{"formula": "CsC8", "sg": "P6/mmm", "xc": "ML-r2SCAN+rVV10", "C_abs/V of a small sphere in water (700–1350 nm) [μm²/μm³]": 13.4}
{"formula": "RhAg₄La₅", "sg": "P4/mmm", "xc": "ML-DFT-r2SCAN", "C_abs/V of a small sphere in water (700–1350 nm) [μm²/μm³]": 8.40}
{"formula": "WIr₁₆Ni₃Zr₂Gd₆", "sg": "R3m", "xc": "ML-DFT-r2SCAN", "C_abs/V of a small sphere in water (700–1350 nm) [μm²/μm³]": 3.31}
{"formula": "ScAu2Al3", "sg": "C2/m", "xc": "ML-DFT-r2SCAN", "C_abs/V of a small sphere in water (700–1350 nm) [μm²/μm³]": 4.93}
{"formula": "Er4Ge3B9Ru4", "sg": "P63/m", "xc": "ML-DFT-r2SCAN", "C_abs/V of a small sphere in water (700–1350 nm) [μm²/μm³]": 4.31}
{"formula": "DyTaHf", "sg": "Pmn2₁", "xc": "ML-DFT-r2SCAN", "C_abs/V of a small sphere in water (700–1350 nm) [μm²/μm³]": 4.94}
{"formula": "Pd₂NbZrCa", "sg": "I4̄m2", "xc": "ML-DFT-r2SCAN", "C_abs/V of a small sphere in water (700–1350 nm) [μm²/μm³]": 6.64}
{"formula": "Co₅Tl₃MnEr₉", "sg": "P4/mmm", "xc": "ML-DFT-r2SCAN", "C_abs/V of a small sphere in water (700–1350 nm) [μm²/μm³]": 6.72}
{"formula": "Ni4Cu2Pt3", "sg": "C2/m", "xc": "ML-DFT-r2SCAN", "C_abs/V of a small sphere in water (700–1350 nm) [μm²/μm³]": 3.17}
{"formula": "Cu₆Ag₆Ca", "sg": "Immm", "xc": "ML-DFT-r2SCAN", "C_abs/V of a small sphere in water (700–1350 nm) [μm²/μm³]": 2.08}
{"formula": "La₂CaBaSe₄", "sg": "P2/m", "xc": "ML-r2SCAN+rVV10", "C_abs/V of a small sphere in water (700–1350 nm) [μm²/μm³]": 31.0}
{"formula": "Mg₂Ca₅Ba₂", "sg": "P4/mmm", "xc": "ML-DFT-r2SCAN", "C_abs/V of a small sphere in water (700–1350 nm) [μm²/μm³]": 6.83}
{"formula": "Mo₃CaTa", "sg": "Cmcm", "xc": "ML-DFT-r2SCAN", "C_abs/V of a small sphere in water (700–1350 nm) [μm²/μm³]": 4.13}
{"formula": "Cu₂IrMn", "sg": "P4/mmm", "xc": "ML-DFT-r2SCAN", "C_abs/V of a small sphere in water (700–1350 nm) [μm²/μm³]": 3.63}
{"formula": "Ba4Ca4Si8Ir7Pd", "sg": "P-42m", "xc": "ML-DFT-r2SCAN", "C_abs/V of a small sphere in water (700–1350 nm) [μm²/μm³]": 6.91}
{"formula": "Fe₅V₅AlMn₄As", "sg": "Pc", "xc": "ML-DFT-r2SCAN", "C_abs/V of a small sphere in water (700–1350 nm) [μm²/μm³]": 4.10}